Approximate values from a learned model:

When As$_2$F$_2$O$_6$Ti (space group P-3m1) is calculated with ML-r²SCAN+rVV10, the electron effective mass is 1.2 m_e.

When F on S's site in NaSbS2 (space group C2/c) (in the growth that favours it most) is calculated with ML-r²SCAN with HSE06 band edges (remark: further charges may be stable), the formation energy for E$_F$ in the middle of the band gap is 1.0 eV.

We ran an ML model of a dielectric-dependent hybrid + spin-orbit coupling on the β-Al$_{0.75}$In$_{0.5}$Ga$_{0.75}$O$_3$/β-Al$_{1.5}$In$_{0.25}$Ga$_{0.25}$O$_3$ heterojunction, (−201) orientation, at the in-plane lattice constant of β-Al$_{1.5}$In$_{0.5}$O$_3$ (remark: this method failed a lab check) and found that its valence band offset ΔE$_v$ (positive if lower in β-Al$_{1.5}$In$_{0.25}$Ga$_{0.25}$O$_3$) is 0.5 eV.

When Cs$_2$KSe$_4$U (space group P2/m) is calculated with ML-GW (G0W0 from r²SCAN), the estimated band-gap energy is 1.9 eV.

When LiAu3I4 (space group C2) is calculated with ML-HSEsol, the ΔH$_f$ is -0.4 eV/atom.

We ran ML-hybrid DFT (HSE06) on Al$_2$LiMg$_2$PTe$_4$ (11-2) (space group P2$_1$/c) (from the bulk band edges) and found that its VBM depth below vacuum is 6.0 eV.

When Ba$_6$O$_{18}$SnTa$_4$ (space group R-3m) is calculated with ML-hybrid DFT (HSE06), the optical dielectric constant is 4.1.

When C$_3$LuW$_2$ (space group P6$_3$/mmc) is calculated with ML-DFT (r2SCAN), the G-modulus is 185 GPa.

We ran an ML model of a dielectric-dependent hybrid + spin-orbit coupling on the KNbO$_3$/NaTa$_{0.5}$Sb$_{0.5}$O$_3$ heterojunction, (001) orientation, at the in-plane lattice constant of PbTiO$_3$ (remark: this method failed a lab check) and found that its valence band offset ΔE$_v$ (positive if lower in NaTa$_{0.5}$Sb$_{0.5}$O$_3$) is 0.6 eV.

When Ti$_2$V (space group Cmmm) is calculated with ML-hybrid DFT (HSE06), the estimated band-gap energy is 0.0 eV.

When 38.4ZrO$_2$·30.5MgO·13La$_2$O$_3$·18.1HfO$_2$ glass is calculated with ML-r²SCAN+rVV10 (remark: a learned potential made the glass), the volumetric mass density is 5.9 g/cm3.

We ran ML-r²SCANh on O$_{13}$Sn$_4$Ta$_3$Y (space group P1) and found that its optical dielectric constant is 5.3.

When Fe$_3$GePo (space group P-6m2) is calculated with ML-r²SCAN, quasi-harmonic to first order, the average linear CTE at 300 K (r2SCAN) is 17 10⁻⁶/K.

When non-crystalline Co$_{70}$Ta$_{16}$B$_{14}$ is calculated with ML-DFT (r2SCAN) (remark: a learned potential made the glass), the formation energy per atom is 0.0 eV/atom.

When BaBiNi$_2$ (space group Fm-3m) is calculated with ML-r²SCAN+rVV10, the ΔH$_f$ is -0.1 eV/atom.

When BiLaO$_3$ (space group Pnma) is calculated with ML-DFT (r2SCAN), the ΔH$_f$ is -2.5 eV/atom.

When TaPd2 on ZnSe(001) is calculated with ML-r²SCAN with HSE06 band edges (remark: this method failed a lab check), the Schottky barrier to the conduction band is 1.2 eV.

When the In$_{0.125}$Al$_{0.375}$Ga$_{0.5}$N/Cd$_{0.0625}$Zn$_{0.9375}$O heterojunction, (0001) orientation, at the in-plane lattice constant of GaN is calculated with ML-HSE06 + spin-orbit coupling (remark: this method failed a lab check), the valence band offset ΔE$_v$ (positive if lower in Cd$_{0.0625}$Zn$_{0.9375}$O) is -0.2 eV.

We ran ML-DFT (r2SCAN) on Ba$_8$O$_{32}$RhSr$_7$ (space group P1) and found that its effective mass of a hole (m*$_h$) is 8 m_e.

When CrCuHfS$_4$ (space group P2/m) is calculated with ML-hybrid DFT (HSE06), the optical dielectric constant is 9.

When monolayer ZrS3 on Nb2CS2 is calculated with ML-r²SCAN+rVV10, the ideal work of separation (unrelaxed) is 0.3 J m⁻².

We ran ML-DFT (r2SCAN) on Al$_7$Ni$_{16}$Sc$_6$ (space group Fm-3m) and found that its G-modulus is 75 GPa.

We ran ML-DFT (r2SCAN) on Ga$_{27}$As$_{26}$Se$_{47}$ glass (remark: a learned potential made the glass) and found that its total dielectric constant (electronic + ionic) is 13.

When 1L PtTe$_2$/As(01-12) is calculated with ML-r²SCAN+rVV10, the ideal work of separation (unrelaxed) is 0.4 J m⁻².